Estimated by a model fitted to DFT

1. Re(0001) (P6_3/mmc)/Ni3Se2(01-12) (R32) junction: surrogate r2SCAN+rVV10 work of separation 2.66 J/m^2
2. R-3m RbTbS2(10-14) on Cmcm SnSe(010): surrogate r2SCAN+rVV10 work of separation 0.53 J/m^2
3. CaCd2P2(0001) (P-3m1)/AlSb(111)A (F-43m) junction: surrogate r2SCAN+rVV10 work of separation 1.09 J/m^2
4. LaMg(110) (Pm-3m)/La2TiO5(001) (Pnma) junction: surrogate r2SCAN+rVV10 (remark: this method failed a lab check: work of separation) work of separation 1.92 J/m^2
5. Pt3Si(10-1) (C2/m)/Mg(0001) (P6_3/mmc) junction: surrogate r2SCAN+rVV10 work of separation 2.97 J/m^2
6. Hf3Si2(110) (P4/mbm)/Sn(100) (I4_1/amd) junction: surrogate r2SCAN+rVV10 work of separation 3.23 J/m^2
7. Ni3Si(110) (Pm-3m)/Bi2O2Se(103) (I4/mmm) junction: surrogate r2SCAN+rVV10 (remark: this method failed a lab check: work of separation) work of separation 2.05 J/m^2
8. YNi2(100) (Fd-3m)/LiCl(100) (Fm-3m) junction: surrogate r2SCAN+rVV10 (remark: this method failed a lab check: work of separation) work of separation 0.6 J/m^2
9. Pnma Cr3C(001) on Pnma Cs2S(101): surrogate r2SCAN+rVV10 (remark: this method failed a lab check: work of separation) work of separation 1.13 J/m^2
10. P63/mmc AuSn(10-11) on F-43m InAs(100): surrogate r2SCAN+rVV10 (remark: this method failed a lab check: work of separation) work of separation 1.2 J/m^2
11. BaO(100) (Fm-3m)/CuInTe2(001) (I-42d) junction: surrogate r2SCAN+rVV10 work of separation 0.46 J/m^2
12. Pb(110) (Fm-3m)/CaTi2O4(010) (Cmcm) junction: surrogate r2SCAN+rVV10 work of separation 1.24 J/m^2